Rough figures, taken from calculations and perturbed at random

Task: estimate the approximate HSE06 result for Li on Ga's site next to P on N's site in hexagonal GaN (remark: Li_Ga–P_N(+4) can rearrange into a lower defect; Li_Ga–P_N(+4) has rearranged away from the named sites; Li_Ga–P_N can rearrange into a lower defect).
Answer: binding energy for Li_Ga(+1) + P_N(+1) + 2 h⁺ → Li_Ga–P_N(+4) 4.77 eV

Q: What does approximate HSE06 give for Y at an Al site next to an Y atom occupying an Al site in α-Al2O3 (R-3c)?
A: The neutral binding energy is 0.33 eV.

Task: estimate the approximate HSE06 result for a nearest-neighbor pair of an extra, interstitial Li atom and Ti on the Hf site in monoclinic HfO2.
Answer: binding energy (attraction positive) for Ti_Hf(+1) + Li_i(+1) → Ti_Hf–Li_i(+2) 0.47 eV

Q: What does approximate HSE06 give for magnesium replacing a silicon atom next to a hydrogen atom at an interstitial site in 4H-SiC?
A: The binding energy evaluated at the valence band's top is 1.34 eV.

Q: What does approximate HSE06 give for Si on N's site next to interstitial O in β-Si3N4 (P63/m) (remark: Si_N–O_i(+3) can rearrange into a lower defect; the host may rearrange around Si_N–O_i(+3); Si_N–O_i can rearrange into a lower defect)?
A: The binding energy (positive if they attract) (Si_N(+2) + O_i(+1) → Si_N–O_i(+3)) is 4.33 eV.